ML-r2SCAN predicts that Sr$_{2}$Nd$_{2}$Cu$_{2}$Te$_{3}$S$_{3}$ (#62) has a spacing of the two lowest conduction bands in the spin channel of the CBM of 0.1 eV.
ML-r2SCAN predicts that ScMoO$_{4}$Cl (#12) has an isochoric specific heat capacity (298 K) of 0.56 J/g·K.
ML-r2SCAN+rVV10 gives Y3AsS2 (I4/m) an imaginary part of the interband dielectric function at 2 eV of 0.9.
ML-r2SCAN+rVV10 gives Ga(010) on Zr-ended Zr2SnC(0001) (211 MAX structure) (remark: this method failed a lab check) a contact angle θ of 0 °.
ML-r2SCAN gives the neutral Vac$_\text{V}$ defect in VNi$_{3}$ (#221) (at the V-rich extreme) a formation energy of the unrelaxed defect of 1.6 eV.
ML-HSE06 gives Cu3OF5 (Pc) an estimated E$_{g}$^dir of 2.0 eV.
ML-r2SCAN gives CaB$_{2}$C$_{2}$ (#140) an in-plane (ab) electron effective mass of 0.4 m0.
ML-r2SCAN shifted to the HSE06 gap + SOC gives SrY$_{4}$GaBO$_{10}$ (#8) a V-number of 47.